compound & symmetry & functional & binding energy per atom relative to free atoms (SOC included) [eV per atom] \\
\hline
Ta3CoMoIrPt12 & P31m, No. 157 & ML-r2SCAN & 6.14 \\
Y4AuCo10 & C2/m, No. 12 & ML-r2SCAN & 4.59 \\
AuIn2Te & R-3m, No. 166 & ML-r2SCAN+rVV10 & 3.02 \\
CoZnGe & F-43m, No. 216 & ML-r2SCAN & 3.27 \\
TaV2Co5 & I4/mmm, No. 139 & ML-r2SCAN & 5.08 \\
ordered Ba3BiAs0.5P0.5 & P21/c, No. 14 & ML-r2SCAN+rVV10 & 3.63 \\
Pd3Pt2In3 & P-62m, No. 189 & ML-r2SCAN & 4.18 \\
Sr2MgNi2 & C2/c, No. 15 & ML-r2SCAN & 2.81 \\